{"formula": "Cu6Sn5(100) [C2/c]/CdAs2(100) [I4122]", "xc": "ML-r2SCAN+rVV10", "remark": "this method failed a lab check", "W_sep [J/m²]": 1.14}
{"formula": "Fm-3m Co(100) on P4mm BaTiO3(110)", "xc": "ML-r2SCAN+rVV10", "remark": "this method failed a lab check", "W_sep [J/m²]": 1.40}
{"formula": "ZrRh3(100) [Pm-3m]/Mg3Sb2(0001) [P-3m1]", "xc": "ML-r2SCAN+rVV10", "remark": "this method failed a lab check", "W_sep [J/m²]": 2.82}
{"formula": "InGaO3(0001) [P63/mmc]/LiBr(110) [Fm-3m]", "xc": "ML-r2SCAN+rVV10", "remark": "this method failed a lab check", "W_sep [J/m²]": 0.74}
{"formula": "Ge2Sb2Te5(0001) [P-3m1]/Cs2SnCl6(111) [Fm-3m]", "xc": "ML-r2SCAN+rVV10", "remark": "this method failed a lab check", "W_sep [J/m²]": 0.21}
{"formula": "Pd(100) [Fm-3m]/Ba2NF(0001) [R-3m]", "xc": "ML-r2SCAN+rVV10", "remark": "this method failed a lab check", "W_sep [J/m²]": 1.31}
{"formula": "NbSe3(001) [P21/m]/Ba2ZnO3(001) [C2/c]", "xc": "ML-r2SCAN+rVV10", "remark": "this method failed a lab check", "W_sep [J/m²]": 0.72}
{"formula": "ThTe(110) [Pm-3m]/BaF2(110) [Fm-3m]", "xc": "ML-r2SCAN+rVV10", "remark": "this method failed a lab check", "W_sep [J/m²]": 0.95}